Estimates, from a fitted model

For each compound: ML-estimated bulk modulus [GPa]; ML-estimated melting point T_m [kelvin]; ML-estimated total thermal conductivity [W/(m K)]; ML-estimated formation enthalpy [eV/atom]
YbPt2Bi2: 100 1400 12 -0.67
Ni2W3O: 320 1900 12 -0.40
Lu1.88Bi0.12O3: 150 2400 4.4 -3.70
Ba2H6Mg: 38 1100 3.6 -0.54
BaSrNiBrF5: 53 1400 1.5 -3.27
CsSbI12Pb3: 12 640 0.26 -0.61
BaTiSiO5: 110 1700 2.3 -3.32
Si19Pd11: 140 1200 26 -0.36